Estimates, from a fitted model

# ML-estimated linear thermal expansivity [10⁻⁶ K⁻¹]
Nb0.4Ti0.6: 8.7
Na2Re4Se4O19: 23.5
CaFeCoO4: 9.9
KSiIO6: 18.8
RbBeAg5S4: 21.9
Sr0.853Ba0.147CO3: 23.0
Nb3GeTe6 [P63/mcm]: 12.7
Ca1.24Y0.34F1.76: 20.0
Ti4FeO3: 10.1
BaCo(SiO3)2: 11.0
Ta2NiPbO7: 7.6
Cd0.97Ca0.03Br2 [P63mc]: 25.4
Mo2VGaC2: 8.5
Cr2SO6: 7.3
Li23La6Eu3Zn6: 25.9
GeGa2Ni2O7: 8.3